Estimates, from a fitted model

For each compound: ML-estimated highest Raman-active frequency [cm-1]; ML-estimated modulus of compression [GPa]; ML-estimated shear modulus [GPa]
BrOTb | 493 47.8 28.5
GaIrO4 | 772 247 97
CeSn2Au | 166 78 31.1
Sr2BrNO3 | 1234 40.2 19.6
MnN$_2$W | 665 231 125
C$_2$LiPd | 2047 57 28.7
CCeGa | 675 97 55
Cl$_3$FeH$_{12}$O$_6$ | 3187 21.8 10.3
Ni$_2$O$_4$Ti | 739 184 75
Cs$_2$F$_6$InK | 484 34.2 17.5
BaTiTe3 | 243 34.4 16.5
CsI$_3$Zn | 188 11.0 5.7
Cs2Nd6CuO11 | 606 97 44.1
RbPrTe2 | 138 27.2 16.3
Au$_6$GaN$_4$ | 698 103 28.8
K2Pt0.94Cd0.06Br4 | 238 12.9 7.1
Cs$_2$LiSb | 397 13.0 6.1
Mg$_{0.87}$Fe$_{0.13}$O | 552 162 112
MoO$_7$PSc | 1215 43.5 28.8
In2PtSe4 | 242 34.7 16.5
LiS$_2$Y | 326 50.0 30.9
CaPd$_{0.1}$Sn$_{0.9}$P$_2$O$_8$ | 1197 72 45.5
Cs$_{1.9}$K$_{0.1}$PtBr$_4$ | 226 10.7 5.6
CoCl2O6 | 1208 23.1 13.8